{"formula": "amorphous Sb60Ge18Te18S4", "xc": "an ML model of a learned potential", "volumetric mass density [g/cm3]": 5.81}
{"formula": "amorphous Si9As10S81", "xc": "an ML model of a learned potential", "volumetric mass density [g/cm3]": 2.09}
{"formula": "melt-quenched amorphous Ge13S19Sb16Se52", "xc": "an ML model of a learned potential", "volumetric mass density [g/cm3]": 4.19}
{"formula": "melt-quenched amorphous S66Sb34", "xc": "an ML model of a learned potential", "volumetric mass density [g/cm3]": 3.86}
{"formula": "melt-quenched amorphous LaSiOxNy (La:Si = 58:42, O:N = 85:15)", "xc": "an ML model of a learned potential", "volumetric mass density [g/cm3]": 5.05}
{"formula": "melt-quenched amorphous As42Sb11Te47", "xc": "an ML model of a learned potential", "volumetric mass density [g/cm3]": 5.50}
{"formula": "melt-quenched amorphous Ga6Ge37S38Se7Si12", "xc": "an ML model of a learned potential", "volumetric mass density [g/cm3]": 3.37}
{"formula": "amorphous As61Sr25Al14 oxide", "xc": "an ML model of a learned potential", "volumetric mass density [g/cm3]": 3.82}
{"formula": "amorphous Se52Y44Ti4 oxynitride with 28% N", "xc": "an ML model of a learned potential", "volumetric mass density [g/cm3]": 4.66}
{"formula": "melt-quenched amorphous AlGeSrOxNy (Al:Ge:Sr = 51:42:7, O:N = 60:40)", "xc": "an ML model of a learned potential", "volumetric mass density [g/cm3]": 3.62}
{"formula": "amorphous Al54Si46 oxynitride with 14% N", "xc": "an ML model of a learned potential", "volumetric mass density [g/cm3]": 2.68}
{"formula": "melt-quenched amorphous Al0.68Mg0.23Si0.09O1.43", "xc": "an ML model of a learned potential", "volumetric mass density [g/cm3]": 2.82}
{"formula": "amorphous Si57Ta25Sc18 oxide", "xc": "an ML model of a learned potential", "volumetric mass density [g/cm3]": 3.74}
{"formula": "melt-quenched amorphous Al0.41Si0.35Ta0.24Ox", "xc": "an ML model of a learned potential", "volumetric mass density [g/cm3]": 3.75}
{"formula": "melt-quenched amorphous Ga3Ge34Se45Si18", "xc": "an ML model of a learned potential", "volumetric mass density [g/cm3]": 4.09}
{"formula": "amorphous Si51La44Mg5 oxynitride with 39% N", "xc": "an ML model of a learned potential", "volumetric mass density [g/cm3]": 4.71}